ML-r²SCAN predicts that orthorhombic C<sub>16</sub>H<sub>14</sub>O<sub>2</sub> in P2<sub>1</sub>2<sub>1</sub>2, orthorhombic has a vibrational Helmholtz energy A<sub>vib</sub> at 298 K of 191 meV atom⁻¹.
ML-r²SCAN gives trigonal Ag1 O4 Sc1 Zn2 in P-3m1, trigonal a vibrational Helmholtz energy A<sub>vib</sub> at 298 K of 25 meV atom⁻¹.
ML-r²SCAN gives tetragonal F4 Pd1 in I4/m, tetragonal a vibrational Helmholtz energy A<sub>vib</sub> at 298 K of 25 meV atom⁻¹.
ML-r²SCAN predicts that triclinic Cl1 Gd1 O13 Sc6 Te1 in P1, triclinic has a vibrational Helmholtz energy A<sub>vib</sub> at 298 K of 42 meV atom⁻¹.
ML-r²SCAN gives Ag2CdSiS4 in I-42m a vibrational Helmholtz energy A<sub>vib</sub> at 298 K of -23 meV atom⁻¹.
ML-r2SCAN+U gives orthorhombic F3 Fr1 Ni1 in Iba2, orthorhombic a vibrational Helmholtz energy A<sub>vib</sub> at 298 K of -9 meV atom⁻¹.
ML-r2SCAN+U predicts that monoclinic Ca1 O10 P2 Sc2 in P2<sub>1</sub>/c, monoclinic has a vibrational Helmholtz energy A<sub>vib</sub> at 298 K of 62 meV atom⁻¹.
ML-r2SCAN+U gives Zn2TaO4 in C2/m a vibrational Helmholtz energy A<sub>vib</sub> at 298 K of 23 meV atom⁻¹.
ML-r²SCAN gives tetragonal Ba4 Nb3 O10 in I4/mmm, tetragonal a vibrational Helmholtz energy A<sub>vib</sub> at 298 K of 19 meV atom⁻¹.
ML-r²SCAN predicts that Li5TlO4 in C2/m has a vibrational Helmholtz energy A<sub>vib</sub> at 298 K of 46 meV atom⁻¹.
ML-r²SCAN gives tetragonal Ba1 Ni2 P2 in I4/mmm, tetragonal a vibrational Helmholtz energy A<sub>vib</sub> at 298 K of -16 meV atom⁻¹.
ML-r²SCAN gives LiMgAlTeO6 in R3 a vibrational Helmholtz energy A<sub>vib</sub> at 298 K of 64 meV atom⁻¹.
ML-r²SCAN predicts that cubic Au7 La1 O12 in Im-3, cubic has a vibrational Helmholtz energy A<sub>vib</sub> at 298 K of 28 meV atom⁻¹.
ML-r2SCAN+rVV10 gives RbI in Fm-3m a vibrational Helmholtz energy A<sub>vib</sub> at 298 K of -97 meV atom⁻¹.
ML-r²SCAN gives orthorhombic Mn1 Ti1 in Cmcm, orthorhombic a vibrational Helmholtz energy A<sub>vib</sub> at 298 K of -7 meV atom⁻¹.
ML-r2SCAN+U gives MnH6C3O6 in P-1 a vibrational Helmholtz energy A<sub>vib</sub> at 298 K of 162 meV atom⁻¹.
ML-r²SCAN predicts that ZrVSiB8 in Cmcm has a vibrational Helmholtz energy A<sub>vib</sub> at 298 K of 90 meV atom⁻¹.
ML-r2SCAN+rVV10 predicts that orthorhombic Ag1 Cu1 F2 O4 in Cmcm, orthorhombic has a vibrational Helmholtz energy A<sub>vib</sub> at 298 K of 18 meV atom⁻¹.
ML-r²SCAN predicts that hexagonal Er1 Ge6 Mn6 in P6/mmm, hexagonal has a vibrational Helmholtz energy A<sub>vib</sub> at 298 K of -7 meV atom⁻¹.
ML-r2SCAN+rVV10 predicts that monoclinic B1 In1 S3 in C2/m, monoclinic has a vibrational Helmholtz energy A<sub>vib</sub> at 298 K of 15 meV atom⁻¹.
ML-r²SCAN predicts that hexagonal O2 Rb2 in P6<sub>3</sub>/mmc, hexagonal has a vibrational Helmholtz energy A<sub>vib</sub> at 298 K of -22 meV atom⁻¹.
ML-r2SCAN+rVV10 gives monoclinic Ba12 Fe1 Ge3 S20 in Pm, monoclinic a vibrational Helmholtz energy A<sub>vib</sub> at 298 K of -29 meV atom⁻¹.
ML-r2SCAN+U gives monoclinic Fe1 Na1 O8 S2 in C2/m, monoclinic a vibrational Helmholtz energy A<sub>vib</sub> at 298 K of 64 meV atom⁻¹.
ML-r²SCAN gives monoclinic Al2 Mg2 N4 Sr1 in Cm, monoclinic a vibrational Helmholtz energy A<sub>vib</sub> at 298 K of 58 meV atom⁻¹.